Properties predicted by machine learning for known or invented materials

| formula | symmetry | system | functional | remark | result |
|---|---|---|---|---|---|
| Rb2NpF6 | Cmcm | - | ML-r²SCAN | without LO-TO splitting | top optical phonon 502 cm-1 |
| Al₂Be₁₀Mg₃N₁₂Ni₃ | Pna2₁ | Al-site Li | ML-HSE06 | further charges may be stable | transition level above valence band (+1/0) 0.09 eV |